Predictions of a model fitted to DFT for possibly hypothetical materials:

La4Y2O9 in P21/c by ML-r²SCAN => F_vib including zero-point energy at 298 K 14 meV atom⁻¹
SbAsS3 in C2/m by ML-r2SCAN+rVV10 => F_vib including zero-point energy at 298 K -24 meV atom⁻¹
Ca(OH)I in Pnma by ML-r²SCAN => F_vib including zero-point energy at 298 K 55 meV atom⁻¹
BaBe2As2 in P-3m1 by ML-r2SCAN+rVV10 => F_vib including zero-point energy at 298 K -1 meV atom⁻¹
Hf10SiGe3PdRu12 in P2 by ML-r²SCAN => F_vib including zero-point energy at 298 K -21 meV atom⁻¹
titanium phosphide (Ti2P) in P-3m1 by ML-r²SCAN => F_vib including zero-point energy at 298 K 18 meV atom⁻¹
Pb2(CO3)Cl2 (lead chlorocarbonate) in P4/mbm by ML-r²SCAN => F_vib including zero-point energy at 298 K 7 meV atom⁻¹
Rb2Ba3Cu2Sb2S10 in C2/m by ML-r2SCAN+rVV10 => F_vib including zero-point energy at 298 K -36 meV atom⁻¹
ZrTa(PO4)3 in R3c by ML-r²SCAN => F_vib including zero-point energy at 298 K 69 meV atom⁻¹
zinc yttrium fluoride (ZnYF5) in C2/c by ML-r²SCAN => F_vib including zero-point energy at 298 K 8 meV atom⁻¹
RbTe3O6F in R-3 by ML-r²SCAN => F_vib including zero-point energy at 298 K 11 meV atom⁻¹
AgPdRhF6 in P312 by ML-r2SCAN+U => F_vib including zero-point energy at 298 K 4 meV atom⁻¹
NaAl4TeAu3Se4S3 in P-1 by ML-r²SCAN => F_vib including zero-point energy at 298 K -27 meV atom⁻¹
SrSc(BS3)2 in R-3 by ML-r²SCAN => F_vib including zero-point energy at 298 K 9 meV atom⁻¹
barium rhodium sulfide (BaRh4S8) in C2/m by ML-r²SCAN => F_vib including zero-point energy at 298 K 9 meV atom⁻¹
platinum magnesium oxide (PtMg8O8) in Fm-3m by ML-r²SCAN => F_vib including zero-point energy at 298 K 51 meV atom⁻¹
sodium magnesium antimonide (NaMgSb) in P4/nmm by ML-r²SCAN => F_vib including zero-point energy at 298 K -36 meV atom⁻¹
Mn2AlCr3S8 in R-3m by ML-r²SCAN => F_vib including zero-point energy at 298 K 13 meV atom⁻¹
Cr4Si4O13 in P-1 by ML-r2SCAN+U+rVV10 => F_vib including zero-point energy at 298 K 70 meV atom⁻¹
MoBr3 (molybdenum tribromide) in P-31c by ML-r2SCAN+U+rVV10 => F_vib including zero-point energy at 298 K -43 meV atom⁻¹
LiCu7Si8P8S32 in Pmm2 by ML-r²SCAN => F_vib including zero-point energy at 298 K 12 meV atom⁻¹
Ca3Cu2O4Cl2 in I4/mmm by ML-r2SCAN+rVV10 => F_vib including zero-point energy at 298 K 14 meV atom⁻¹
TlAsO4 (thallium(III) arsenate) in Pm by ML-r²SCAN => F_vib including zero-point energy at 298 K 32 meV atom⁻¹
FrAsOF4 in P21/c by ML-r²SCAN => F_vib including zero-point energy at 298 K 12 meV atom⁻¹
AgSmP2S6 in P21 by ML-r²SCAN => F_vib including zero-point energy at 298 K -3 meV atom⁻¹
Li2In2GeS6 in Fdd2 by ML-r²SCAN => F_vib including zero-point energy at 298 K -9 meV atom⁻¹
lead nickel oxide (Pb3Ni10O17) in R-3m by ML-r2SCAN+U => F_vib including zero-point energy at 298 K 36 meV atom⁻¹
lutetium cadmium telluride (Lu2CdTe4) in Fd-3m by ML-r2SCAN+rVV10 => F_vib including zero-point energy at 298 K -65 meV atom⁻¹
lithium nickel niobium oxide (Li3Ni2NbO6) in C2/m by ML-r2SCAN+U => F_vib including zero-point energy at 298 K 42 meV atom⁻¹
cesium rubidium magnesium antimonide (CsRb3Mg4Sb4) in P4/nmm by ML-r2SCAN+rVV10 => F_vib including zero-point energy at 298 K -52 meV atom⁻¹
Mg3In2Se6 in R3 by ML-r2SCAN+rVV10 => F_vib including zero-point energy at 298 K -30 meV atom⁻¹
scandium molybdenum oxide (Sc2MoO6) in P321 by ML-r²SCAN => F_vib including zero-point energy at 298 K 47 meV atom⁻¹